Please note that all values here are machine-learned estimates of the indicated method's results, not actual calculations or measurements. Some random noise has been added.

Based on surrogate DFT (r2SCAN), the segregation energy (energy change on moving the dopant from inside the semiconductor to its most stable interface site) for C substituting for Ge at the boundary between Ge(001) and a film of ErSi (remark: an idealized interface) is estimated at -1.02 eV.
Q: What is the surrogate DFT (r2SCAN) minimum segregation energy (interface minus semiconductor interior, at the most favourable site) for one Mn atom in an interstitial position where Yb meets Si(111) (remark: an idealized interface)? A: -1.6 eV.
Surrogate DFT (r2SCAN) | a single Li interstitial at the Si(001) face beneath a layer of YSb (rock salt) (remark: an idealized interface) | minimum segregation energy (interface minus semiconductor interior, at the most favourable site) | about -0.5 eV
The surrogate DFT (r2SCAN) result for the minimum segregation energy (interface minus semiconductor interior, at the most favourable site) of the Sb/SiGe(001) heterointerface hosting the Ru interstitial (remark: an idealized interface) is -1.39 eV.
